Neural-network predictions for possibly hypothetical materials (not first-principles results):

crystal & space group & case & functional & remark & result \\
\hline
F-43m BeS(110) on F-43m BN(110) & - & - & ML-r²SCAN+rVV10 with HSE06 band edges & - & valence band offset of BeS with respect to BN 0.71 eV \\
Cu2O(AsO3)2 & Pba2 & F-on-O substitution (F(O)) & ML-DD-RSH-CAM & further charges may be stable & E(0/-) - E_VBM 4.42 eV \\
MgPd2Ti9 & I41/amd & - & ML-r2SCAN & - & shear modulus G 45.4 GPa \\
Sc8GaNi3Se4 & P4/mmm & - & ML-r²SCAN+rVV10 & - & predicted electronic band gap 0.00 eV \\
melt-quenched amorphous Hf12.1Si11.4Al10Sr2.1O64.3 & - & - & ML-r²SCAN+rVV10 & a learned potential made the glass & formation energy per atom -3.32 eV/atom \\
Li8N2Te & I41md & Rh-on-Te substitution (Rh(Te)) & ML-DD-RSH-CAM & further charges may be stable & E(0/-) - E_VBM 1.92 eV \\
P4/mmm MnPd(101) on P3121 AlPO4(10-10) & - & - & ML-r²SCAN+rVV10 with HSE06 band edges & this method failed a lab check & electron barrier height 1.37 eV \\
Tl2HgSe2 & Pbam & (100) surface & ML-r2SCAN & - & ionization energy 4.41 eV \\
Si0.71875Ge0.28125/Si0.5Ge0.5 heterostructure on a (001) Ge substrate & - & - & ML-HSE06 + spin-orbit coupling & this method failed a lab check & conduction band offset of Si0.5Ge0.5 with respect to Si0.71875Ge0.28125 0.21 eV \\
amorphous Al55Se45 oxynitride with 10% N & - & - & ML-HSE06 & a learned potential made the glass & predicted E_gap (incl. tail states) 4.14 eV \\
YMgAg & P-62m & - & ML-r2SCAN & - & room-temperature resistivity 37.4 μΩ cm \\
BiAlV2O8 & C2/m & - & ML-r2SCAN & - & predicted electronic band gap 2.96 eV \\
a-Er0.7Zn0.3O1.35/gallium nitride gate stack & - & - & ML-r²SCAN with hybrid band edges & a learned potential made the glass; this method failed a lab check; 4f levels left out & electron injection barrier 0.77 eV \\
LaScO3 & Pnma & H interstitial (H(i)), in the growth regime where the defect forms most readily & ML-r²SCAN with HSE06 band edges & further charges may be stable & formation energy (E_F = E_g/2) 1.32 eV \\
amorphous tungsten-calcium (79 at.% W and 21 at.% Ca) & - & - & ML-r2SCAN & a learned potential made the glass & density (d) 12.06 g cm⁻³ \\
RhMn7 & Im-3m & - & ML-r²SCAN, quasi-harmonic to first order & - & average linear CTE at 300 K (r2SCAN) 14.5 ×10⁻⁶ K⁻¹ \\
LuMo3O6 & C2 & - & ML-r²SCAN+U & - & shear modulus G 58 GPa \\
amorphous Al41Mg32La18Si9 oxide & - & - & ML-HSE06 & a learned potential made the glass & predicted E_gap (incl. tail states) 5.14 eV \\
Rh2Si in contact with 3C-SiC(110) & - & - & ML-r²SCAN with HSE06 band edges & this method failed a lab check & electron barrier height 0.69 eV \\
In3AgGe2Ir6 & I4/mmm & - & ML-r²SCAN, quasi-harmonic to first order & - & average linear CTE at 300 K (r2SCAN) 10.2 ×10⁻⁶ K⁻¹ \\
Zr2PdAu & Pmc21 & - & ML-r2SCAN & - & r2SCAN plasma frequency 2.63 eV \\
AgZn2Sn4(0001) surface & R-3m & - & ML-r²SCAN+rVV10 & - & surface energy γ 0.59 J m-2 \\
La0.5Y0.5Ga0.5Lu0.5O3/LaAl0.25Sc0.75O3 on BaSnO3(001) & - & - & an ML model of a dielectric-dependent hybrid + spin-orbit coupling & this method failed a lab check & conduction band offset of LaAl0.25Sc0.75O3 with respect to La0.5Y0.5Ga0.5Lu0.5O3 -0.25 eV \\
Ga3Fe2Ag3O16 & I-4 & - & ML-r²SCAN+U & - & m_e* 3.9 m_e \\